Output of a DFT surrogate for possibly hypothetical materials (not first-principles results)

In (P6₃/mmc), single tin impurity atom by ML-r2SCAN => enthalpy of solution from the pure element 0.4 eV
Li2BiSbO6 (P2221) by ML-HSE06 => estimated E_gap 2.8 eV
Pd₈Al₂Ta (I4/mmm) by ML-r2SCAN => estimated E_gap 0.0 eV
CaCu₆O₈(11-1) surface (C2/m) by ML-r2SCAN => work function 5.6 eV
Sc₄SbC₂Bi (P-6m2) by ML-r2SCAN => plasma frequency ωp 4.7 eV
MgBe₂WN₄ (I-42m) by ML-r²SCAN+rVV10 => K0 173 GPa
RhTa₃Ti₄(314) surface (I4/mmm) by ML-r2SCAN => work function 3.8 eV
Mg₃SbP (R3c), for T = 300 K by ML-r²SCAN+rVV10 => lattice thermal conductivity without isotope scattering 2.5 W/m-K
Ba₄Sb₂O(101) surface (I4/mmm), from the bulk band edges by ML-r²SCAN+rVV10 => valence band maximum below the vacuum level 2.3 eV
In₀.₃₇₅Al₀.₄₃₇₅Ga₀.₁₈₇₅As/InAlAs (In content 31.25%) heterojunction, coherently strained to (001)-oriented In₀.₂₅Al₀.₇₅As by ML-HSE06 + spin-orbit coupling (remark: this method failed a lab check) => valence band lineup (In₀.₃₇₅Al₀.₄₃₇₅Ga₀.₁₈₇₅As measured from In₀.₃₁₂₅Al₀.₆₈₇₅As) 0.1 eV
Mo, single chromium impurity atom by ML-r2SCAN => enthalpy of solution from the pure element 0.2 eV
Nb11Si8 (Pnma) by ML-r2SCAN => bulk resistivity at room temperature 103 μΩ-cm
TaN(10-10) [P-62m] deposited on SrCuAs(10-10) by ML-r²SCAN+rVV10 (remark: this method failed a lab check) => work per unit area to separate the interface into two free surfaces 2.2 J/m2
Cu(100)/RbLaS₂(10-14) interface by ML-r²SCAN+rVV10 with HSE06 band edges (remark: this method failed a lab check) => n-type Schottky barrier 0.8 eV
amorphous 35.1Al₂O₃·51.4HfO₂·13.5SrO by ML-r²SCAN with HSE06's shift (remark: a learned potential made the glass; this method failed a lab check) => estimated Tauc optical gap 5.8 eV
Rb₂PtS₂(011) on a GeAsSe(001) substrate by ML-r²SCAN+rVV10 with HSE06 band edges => valence band lineup (Rb₂PtS₂ measured from GeAsSe) 1.4 eV
Rh₃In₄As₈P₆(100) surface (P2₁/c) by ML-r2SCAN => DFT-r2SCAN adsorption energy of atomic hydrogen -0.3 eV
F-43m ZnS(111)A on P-3m1 TiS2(0001) by ML-r²SCAN+rVV10 with HSE06 band edges => valence band lineup (ZnS measured from TiS₂) -0.2 eV
InGaO₃(11-20) deposited on MgCu₂(100) by ML-r²SCAN+rVV10 (remark: this method failed a lab check) => work per unit area to separate the interface into two free surfaces 2.4 J/m2
CaNb₂Ir₂(101) surface (I4/mmm) by ML-r2SCAN => work function 3.1 eV
single-layer SnSe on a Cu(111) electrode by ML-r²SCAN+rVV10 with HSE06 band edges (remark: this method failed a lab check) => n-type Schottky barrier 0.7 eV
Co₂MnGe (Imm2), neutral vacant Ge site (Va_Ge), Ge-rich by ML-r2SCAN => formation enthalpy 2.1 eV
Ru2P (Fm-3m), (111) surface by ML-r2SCAN => surface energy 1.8 J/m2
Ag(111)/Ti-terminated aluminium diboride-structured TiB₂(0001) by ML-r²SCAN+rVV10 (remark: this method failed a lab check) => reversible work per unit area to separate the interface into two free surfaces 3.4 J/m2